# Values estimated by a neural network for materials that may not exist

triclinic CdIn$_3$AsTe$_4$ (P1) by ML-r2SCAN and r2SCAN+rVV10 → Δn 0.038
triclinic NaHgGaF$_6$ (P1) by ML-r2SCAN with spin–orbit coupling → conduction-band spin-splitting constant α 0.0568 eV Å
monoclinic Sr$_3$Ga$_3$N$_5$ (C2/c) by ML-DFT (r2SCAN) → hole-polaron mass m$_{pol}$ 2.33 m0
Ba3Cu9Al2 (Immm) by ML-DFT (r2SCAN) → volume-specific absorption cross-section σ$_{abs}$/V of a small sphere in H₂O (400–700 nm) 25.5 μm²/μm³
Be2SnGeN4 (Pmn21), (120) surface by ML-DFT (r2SCAN) → tensile surface stress τ averaged over in-plane directions -0.54 N/m
LiMg4Ru2H13 (P63/mmc) by ML-r2SCAN with spin–orbit coupling → valence-band spin splitting 0.00 meV
tetragonal Y$_4$Pb$_2$N (I4/mmm) by ML-DFT (r2SCAN) → root-mean-square Fermi velocity 2.95 ×10⁵ m/s
monoclinic GeV$_2$H$_4$ (C2/m), (4 0 -1) face by ML-DFT (r2SCAN) → tensile surface stress τ averaged over in-plane directions 1.06 N/m